Estimated by a model fitted to DFT

bixbyite In2O3 in Ia-3, interstitial Li paired with one Si atom in place of a host In atom at nearest-neighbour distance | ML-predicted HSE06 | binding energy of the pair in charge state +2 0.1 eV
A-type La2O3, lanthanum replacing an oxygen atom beside substitutional carbon on the oxygen sublattice | estimated HSE06 | reaction energy gain for C_O(0) + La_O(+3) → C_O–La_O(+3) 2.64 eV
rutile GeO2, vacancy left by a missing O atom immediately neighbouring Fe at an interstitial site | ML-predicted HSE06 | complex binding energy with E_F at the valence band's top -1.73 eV
beta-Ga2O3 in C2/m, P_O substitutional defect paired with one Hf atom in place of a host Ga atom at nearest-neighbour distance | ML-estimated HSE06 | equilibrium binding energy at mid-gap -0.65 eV
wurtzite GaN, interstitial Ga atom directly beside the H_i defect | ML-predicted HSE06 | fixed-charge binding energy for Ga_i(+1) + H_i(+1) → Ga_i–H_i(+2) 1.2 eV
diamond-cubic Ge in Fd-3m, one C atom in place of a host Ge atom immediately neighbouring Cr at an interstitial site | surrogate HSE06 | charge-conserving binding energy for C_Ge(0) + Cr_i(+1) → C_Ge–Cr_i(+1) 0.17 eV
monoclinic HfO2, S substituting for O paired with the P-on-Hf substitution at nearest-neighbour distance | ML-estimated HSE06 | fixed-charge binding energy for P_Hf(+1) + S_O(+6) → P_Hf–S_O(+7) 0.76 eV
monoclinic ZrO2, interstitial Co next to interstitial N | estimated HSE06 | binding energy (positive if they attract) (between neutral defects) 2.31 eV
zinc-blende SiGe, Sn at a Si site beside an Au atom occupying a Ge site, an ordered alloy | ML-predicted HSE06 | fixed-charge binding energy (q = -1) 0.38 eV
wurtzite ZnO in P63mc, complex of tellurium substituting for oxygen and a nitrogen atom at an interstitial site | ML-predicted HSE06 | fixed-charge binding energy for Te_O(0) + N_i(+1) → Te_O–N_i(+1) 0.34 eV
MgO in Fm-3m, Sc on Mg's site next to Y on Mg's site | ML-estimated HSE06 | energy released by the reaction Sc_Mg(0) + Y_Mg(+1) → Sc_Mg–Y_Mg(+1) 0.18 eV
α-Al2O3, W-on-Al substitution and Ca at a site normally held by Al side by side | ML-HSE06 | stabilization energy of the pair in Ca_Al(-1) + W_Al(+2) → Ca_Al–W_Al(+1) 1.03 eV
wurtzite AlN, complex of Sr occupying one Al site and As substituting for N at nearest-neighbour separation | estimated HSE06 | complex binding energy, As_N(+2) + Sr_Al(+1) → As_N–Sr_Al(+3) 2.38 eV
2H-MoS2 in P63/mmc, nearest-neighbour configuration of Nb on the Mo sublattice and Re occupying one Mo site | ML-HSE06 | binding energy at E_F = the valence band's top 0.35 eV
α-quartz SiO2, extra Li atom between lattice sites adjacent to Ge substituting for Si | ML-HSE06 | binding energy (positive if they attract) (Fermi level at the conduction band's bottom) 2.07 eV
fluorite CeO2, complex of Na occupying one Ce site and Li at an interstitial site at nearest-neighbour separation | surrogate HSE06 | fixed-charge binding energy (q = 0) 0.82 eV